Values estimated by a neural network for real and hypothetical materials.

Within an ML model of a dielectric-dependent hybrid + SOC, the Ba$_{0.5}$Sr$_{0.5}$Hf$_{0.25}$Sn$_{0.75}$O$_3$/BaSnO$_3$ heterojunction, coherently strained to (001)-oriented K$_{0.5}$Ag$_{0.5}$NbO$_3$ (remark: this method failed a lab check) is found to have a CBO (second layer relative to the first layer) of -1.66 eV. the NaNbO$_3$/La$_{0.5}$Y$_{0.5}$ScO$_3$ heterojunction, coherently strained to (001)-oriented SrTiO$_3$ was studied in an ML model of a dielectric-dependent hybrid + SOC (remark: this method failed a lab check), where its CBO (second layer relative to the first layer) equals 3.09 eV. Within an ML model of a dielectric-dependent hybrid + SOC, the KTaO$_3$/Ba$_{0.5}$Sr$_{0.5}$ZrO$_3$ heterojunction, coherently strained to (001)-oriented PbHf$_{0.75}$Ti$_{0.25}$O$_3$ (remark: this method failed a lab check) is found to have a CBO (second layer relative to the first layer) of 1.55 eV. β-Al0.25In0.25Ga1.5O3/β-Al1.25Ga0.75O3 on β-Ga2O3(001) was studied in an ML model of a dielectric-dependent hybrid + SOC (remark: this method failed a lab check), where its CBO (second layer relative to the first layer) equals 1.08 eV. the NaTa$_{0.25}$Sb$_{0.75}$O$_3$/BaZr$_{0.75}$Sn$_{0.25}$O$_3$ heterojunction, coherently strained to (001)-oriented PbSnO$_3$ was studied in an ML model of a dielectric-dependent hybrid + SOC (remark: this method failed a lab check), where its CBO (second layer relative to the first layer) equals 2.38 eV. Within an ML model of a dielectric-dependent hybrid + SOC, the β-Ga$_2$O$_3$/β-Al$_{1.25}$In$_{0.5}$Ga$_{0.25}$O$_3$ heterojunction, coherently strained to (001)-oriented β-Al$_{0.75}$In$_{0.25}$GaO$_3$ (remark: this method failed a lab check) is found to have a CBO (second layer relative to the first layer) of 0.45 eV. Within an ML model of a dielectric-dependent hybrid + SOC, the Ba$_{0.5}$Sr$_{0.5}$Sn$_{0.25}$Ge$_{0.75}$O$_3$/Ba$_{0.5}$Sr$_{0.5}$Sn$_{0.25}$Ti$_{0.75}$O$_3$ heterojunction, coherently strained to (001)-oriented PbZr$_{0.5}$Hf$_{0.5}$O$_3$ (remark: this method failed a lab check) is found to have a CBO (second layer relative to the first layer) of 1.47 eV. Within an ML model of a dielectric-dependent hybrid + SOC, the β-AlGaO$_3$/β-Al$_{1.5}$Ga$_{0.5}$O$_3$ heterojunction, coherently strained to (001)-oriented β-Al$_{1.5}$In$_{0.5}$O$_3$ (remark: this method failed a lab check) is found to have a CBO (second layer relative to the first layer) of 0.37 eV. the BaSnO$_3$/LaScO$_3$ heterojunction, coherently strained to (001)-oriented La$_{0.5}$Bi$_{0.5}$In$_{0.5}$Lu$_{0.5}$O$_3$ was studied in an ML model of a dielectric-dependent hybrid + SOC (remark: this method failed a lab check), where its CBO (second layer relative to the first layer) equals 3.46 eV. AgTaO3/AgNbO3 on K0.5Ag0.5TaO3(001) was studied in an ML model of a dielectric-dependent hybrid + SOC (remark: this method failed a lab check), where its CBO (second layer relative to the first layer) equals -0.77 eV. the β-Al$_{0.5}$In$_{0.25}$Ga$_{1.25}$O$_3$/β-Al$_{0.75}$Ga$_{1.25}$O$_3$ heterojunction, coherently strained to (001)-oriented β-Al$_{1.5}$In$_{0.5}$O$_3$ was studied in an ML model of a dielectric-dependent hybrid + SOC (remark: this method failed a lab check), where its CBO (second layer relative to the first layer) equals 0.44 eV. the β-Al$_{1.5}$In$_{0.5}$O$_3$/β-AlGaO$_3$ heterojunction, coherently strained to (001)-oriented β-Al$_{1.25}$Ga$_{0.75}$O$_3$ was studied in an ML model of a dielectric-dependent hybrid + SOC (remark: this method failed a lab check), where its CBO (second layer relative to the first layer) equals 0.26 eV. Within an ML model of a dielectric-dependent hybrid + SOC, β-Al0.25In0.25Ga1.5O3/β-In0.25Ga1.75O3 on β-Al0.75In0.25GaO3(−201) (remark: this method failed a lab check) is found to have a CBO (second layer relative to the first layer) of -0.15 eV. the Ba$_{0.5}$Pb$_{0.5}$HfO$_3$/PbHf$_{0.25}$Ti$_{0.75}$O$_3$ heterojunction, coherently strained to (001)-oriented SrTiO$_3$ was studied in an ML model of a dielectric-dependent hybrid + SOC (remark: this method failed a lab check), where its CBO (second layer relative to the first layer) equals -1.02 eV. Within an ML model of a dielectric-dependent hybrid + SOC, the LaAl$_{0.5}$Lu$_{0.5}$O$_3$/Ba$_{0.5}$Ca$_{0.5}$SnO$_3$ heterojunction, coherently strained to (001)-oriented Ba$_{0.5}$Ca$_{0.5}$Hf$_{0.5}$Ti$_{0.5}$O$_3$ (remark: this method failed a lab check) is found to have a CBO (second layer relative to the first layer) of -3.42 eV. Within an ML model of a dielectric-dependent hybrid + SOC, β-Al1.5Ga0.5O3/β-In2O3 on β-Ga2O3(−201) (remark: this method failed a lab check) is found to have a CBO (second layer relative to the first layer) of -2.26 eV. Within an ML model of a dielectric-dependent hybrid + SOC, the Sr$_{0.5}$Ca$_{0.5}$SnO$_3$/LaAl$_{0.75}$Y$_{0.25}$O$_3$ heterojunction, coherently strained to (001)-oriented LaAl$_{0.75}$Sc$_{0.25}$O$_3$ (remark: this method failed a lab check) is found to have a CBO (second layer relative to the first layer) of 1.91 eV. Within an ML model of a dielectric-dependent hybrid + SOC, the Ba$_{0.5}$Pb$_{0.5}$SnO$_3$/SrHfO$_3$ heterojunction, coherently strained to (001)-oriented PrScO$_3$ (remark: this method failed a lab check) is found to have a CBO (second layer relative to the first layer) of 2.74 eV. the LaScO$_3$/Ba$_{0.5}$Sr$_{0.5}$Hf$_{0.25}$Sn$_{0.75}$O$_3$ heterojunction, coherently strained to (001)-oriented LaAl$_{0.5}$Lu$_{0.5}$O$_3$ was studied in an ML model of a dielectric-dependent hybrid + SOC (remark: this method failed a lab check), where its CBO (second layer relative to the first layer) equals -1.69 eV. the β-In$_{0.25}$Ga$_{1.75}$O$_3$/β-Al$_{1.5}$Ga$_{0.5}$O$_3$ heterojunction, coherently strained to (010)-oriented β-Al$_{1.5}$In$_{0.25}$Ga$_{0.25}$O$_3$ was studied in an ML model of a dielectric-dependent hybrid + SOC (remark: this method failed a lab check), where its CBO (second layer relative to the first layer) equals 1.82 eV. the KNb$_{0.75}$Sb$_{0.25}$O$_3$/KTa$_{0.75}$Nb$_{0.25}$O$_3$ heterojunction, coherently strained to (001)-oriented KNbO$_3$ was studied in an ML model of a dielectric-dependent hybrid + SOC (remark: this method failed a lab check), where its CBO (second layer relative to the first layer) equals 0.33 eV. Within an ML model of a dielectric-dependent hybrid + SOC, the β-AlIn$_{0.25}$Ga$_{0.75}$O$_3$/β-Al$_{0.5}$In$_{0.25}$Ga$_{1.25}$O$_3$ heterojunction, coherently strained to (001)-oriented β-Al$_{0.25}$Ga$_{1.75}$O$_3$ (remark: this method failed a lab check) is found to have a CBO (second layer relative to the first layer) of -0.35 eV. KTaO3/PbSn0.25Ti0.75O3 on SrSn0.75Ti0.25O3(001) was studied in an ML model of a dielectric-dependent hybrid + SOC (remark: this method failed a lab check), where its CBO (second layer relative to the first layer) equals -0.21 eV. KTaO3/Ba0.5Pb0.5TiO3 on CaHfO3(001) was studied in an ML model of a dielectric-dependent hybrid + SOC (remark: this method failed a lab check), where its CBO (second layer relative to the first layer) equals -0.29 eV. Within an ML model of a dielectric-dependent hybrid + SOC, the BaZrO$_3$/Ba$_{0.5}$Pb$_{0.5}$SnO$_3$ heterojunction, coherently strained to (001)-oriented SrTiO$_3$ (remark: this method failed a lab check) is found to have a CBO (second layer relative to the first layer) of -1.64 eV. the CaSnO$_3$/SrTiO$_3$ heterojunction, coherently strained to (001)-oriented CaZrO$_3$ was studied in an ML model of a dielectric-dependent hybrid + SOC (remark: this method failed a lab check), where its CBO (second layer relative to the first layer) equals -0.28 eV. the Ca$_{0.5}$Pb$_{0.5}$SnO$_3$/SrTiO$_3$ heterojunction, coherently strained to (001)-oriented Ba$_{0.5}$Ca$_{0.5}$TiO$_3$ was studied in an ML model of a dielectric-dependent hybrid + SOC (remark: this method failed a lab check), where its CBO (second layer relative to the first layer) equals -0.63 eV. the β-Al$_{0.25}$In$_{0.25}$Ga$_{1.5}$O$_3$/β-Al$_{0.75}$In$_{0.5}$Ga$_{0.75}$O$_3$ heterojunction, coherently strained to (010)-oriented β-Al$_{0.25}$In$_{0.25}$Ga$_{1.5}$O$_3$ was studied in an ML model of a dielectric-dependent hybrid + SOC (remark: this method failed a lab check), where its CBO (second layer relative to the first layer) equals 0.00 eV. Within an ML model of a dielectric-dependent hybrid + SOC, the CaSnO$_3$/La$_{0.5}$Y$_{0.5}$ScO$_3$ heterojunction, coherently strained to (001)-oriented SrTiO$_3$ (remark: this method failed a lab check) is found to have a CBO (second layer relative to the first layer) of 2.13 eV. the β-Al$_{0.25}$In$_{0.25}$Ga$_{1.5}$O$_3$/β-Al$_{0.75}$In$_{0.5}$Ga$_{0.75}$O$_3$ heterojunction, coherently strained to (010)-oriented β-Al$_{0.5}$In$_{0.5}$GaO$_3$ was studied in an ML model of a dielectric-dependent hybrid + SOC (remark: this method failed a lab check), where its CBO (second layer relative to the first layer) equals 0.04 eV. β-Al1.25In0.5Ga0.25O3/β-Al0.5In0.5GaO3 on β-Al1.25Ga0.75O3(001) was studied in an ML model of a dielectric-dependent hybrid + SOC (remark: this method failed a lab check), where its CBO (second layer relative to the first layer) equals -0.48 eV. the SrZr$_{0.75}$Ge$_{0.25}$O$_3$/Ba$_{0.5}$Sr$_{0.5}$Hf$_{0.25}$Ti$_{0.75}$O$_3$ heterojunction, coherently strained to (001)-oriented SrTiO$_3$ was studied in an ML model of a dielectric-dependent hybrid + SOC (remark: this method failed a lab check), where its CBO (second layer relative to the first layer) equals -2.14 eV.